Estimates for ideal, clean interfaces

P-AuBr(001) on cubic SrF$_{2}$(111) by estimated r2SCAN+rVV10 -> work of interfacial separation 0.18 J/m^2
tetragonal Co$_{2}$B(110) on hexagonal NiSb(10$\bar{1}$1) by estimated r2SCAN+rVV10 -> work of interfacial separation 3.82 J/m^2
P63/mmc Re(0001) on P-3m1 BaMg2P2(0001) by estimated r2SCAN+rVV10 (remark: this method failed a lab check: work of separation) -> work of interfacial separation 2.26 J/m^2
cubic HfN(100) on rhombohedral As(0001) by estimated r2SCAN+rVV10 -> work of interfacial separation 1.31 J/m^2
B2 HoRh(110) on tetragonal MnIr(112) by estimated r2SCAN+rVV10 -> work of interfacial separation 3.64 J/m^2
I-42d AgGaS2(101) on R-3m CuGaO2(01-12) by estimated r2SCAN+rVV10 -> work of interfacial separation 0.95 J/m^2
RuAl(110) on SrMoO4(112) (scheelite structure) by estimated r2SCAN+rVV10 (remark: this method failed a lab check: a work of adhesion's change between two substrates) -> work of separation (WoS) 0.82 J/m^2
cubic SrPd$_{2}$(100) on hexagonal LiPd(0001) by estimated r2SCAN+rVV10 -> work of interfacial separation 2.11 J/m^2
hexagonal NbAu$_{2}$(10$\bar{1}$0) on monoclinic Y$_{2}$S$_{3}$(10$\bar{1}$) by estimated r2SCAN+rVV10 (remark: this method failed a lab check: work of separation) -> work of interfacial separation 1.67 J/m^2
Al(001) coating on anti-anatase-type Mo$_{2}$N(001) by estimated r2SCAN+rVV10 (remark: this method has passed no lab check, and failed one on pairs that react) -> work of separation (WoS) 2.91 J/m^2
CsCl-type TmTl(110) on rhombohedral Ag$_{3}$AsSe$_{3}$(11$\bar{2}$0) by estimated r2SCAN+rVV10 (remark: this method failed a lab check: work of separation) -> work of interfacial separation 1.75 J/m^2
Bi(0001) coating on TiSi-terminated Mn5Si3-type Ti$_{5}$Si$_{3}$(0001) by estimated r2SCAN+rVV10 (remark: this method has passed no lab check, and failed one on pairs that react) -> work of separation (WoS) 1.22 J/m^2
tetragonal V$_{5}$Si$_{3}$(100) on cubic PbTe(110) by estimated r2SCAN+rVV10 (remark: this method failed a lab check: work of separation) -> work of interfacial separation 2.24 J/m^2
I-42d AgInSe2(110) on P42/mnm TiO2(101) by estimated r2SCAN+rVV10 -> work of interfacial separation 0.44 J/m^2
Fe(110) on CaZrO3(001) (orthorhombic perovskite structure) by estimated r2SCAN+rVV10 (remark: this method failed a lab check: a work of adhesion's change between two substrates) -> work of separation (WoS) 1.66 J/m^2
Pm-3m HfRu(111) on P42/mnm RuO2(100) by estimated r2SCAN+rVV10 -> work of interfacial separation 3.72 J/m^2